Predictions of a model fitted to DFT for possibly hypothetical materials (not calculations)

ML-r2SCAN+rVV10 run on Rb3Ca3GaAs4 (space group P63mc) finished: electron effective mass in the ab plane = 0.29 m₀
ML-r2SCAN+U+rVV10 run on NaMnSbI6 (space group P312) finished: electron effective mass in the ab plane = 0.86 m₀
ML-r²SCAN run on CdMgZnF6 (space group P-31c) finished: electron effective mass in the ab plane = 0.51 m₀
ML-r2SCAN+rVV10 run on Na2S4SiSr (space group I-42m) finished: electron effective mass in the ab plane = 0.51 m₀
ML-r²SCAN run on Ac7Cs3O9Te3 (space group P63) finished: electron effective mass in the ab plane = 0.58 m₀
ML-r2SCAN+U run on Cr2GeHgMo2O12 (space group P42nm) finished: electron effective mass in the ab plane = 2.46 m₀
ML-r2SCAN+rVV10 run on O25P7Rb3Ti3 (space group P63) finished: electron effective mass in the ab plane = 22.2 m₀
ML-r²SCAN run on Ca3LiO6Ru (space group R-3c) finished: electron effective mass in the ab plane = 5.2 m₀
ML-r²SCAN run on Y3Pa2N5S2 (space group P-42m) finished: electron effective mass in the ab plane = 0.63 m₀
ML-r²SCAN run on Cs3GdSb2O6 (space group P-3m1) finished: electron effective mass in the ab plane = 0.90 m₀
ML-r²SCAN run on AgNpSe2 (space group R-3m) finished: electron effective mass in the ab plane = 0.64 m₀
ML-r²SCAN run on BrCd6H2N3 (space group P4/m) finished: electron effective mass in the ab plane = 0.197 m₀
ML-r2SCAN+U run on AgEuO2 (space group P63/mmc) finished: electron effective mass in the ab plane = 10.3 m₀
ML-r2SCAN+rVV10 run on F6MoRb2 (space group I4/mmm) finished: electron effective mass in the ab plane = 14.7 m₀
ML-r²SCAN run on AgLa3S7Si (space group P63) finished: electron effective mass in the ab plane = 1.47 m₀
ML-r²SCAN run on BaMg2O8 (space group I422) finished: electron effective mass in the ab plane = 5.7 m₀
ML-r²SCAN run on Co2Cs3H11Ra (space group P63) finished: electron effective mass in the ab plane = 2.54 m₀
ML-r²SCAN run on Ca2HgO6Te (space group R-3) finished: electron effective mass in the ab plane = 0.39 m₀
ML-r2SCAN+U+rVV10 run on BaFeO2 (space group P42/mmc) finished: electron effective mass in the ab plane = 0.53 m₀
ML-r²SCAN run on O24P6Pb4Sr (space group P63) finished: electron effective mass in the ab plane = 1.03 m₀
ML-r²SCAN run on RbLiHfF6 (space group P-31c) finished: electron effective mass in the ab plane = 0.66 m₀
ML-r²SCAN run on CrH5K2 (space group P4/mmm) finished: electron effective mass in the ab plane = 1.76 m₀
ML-r²SCAN run on LaScIrO6 (space group P-31c) finished: electron effective mass in the ab plane = 3.1 m₀
ML-r2SCAN+U run on AgCs2O12Pu3 (space group R-3m) finished: electron effective mass in the ab plane = 2.20 m₀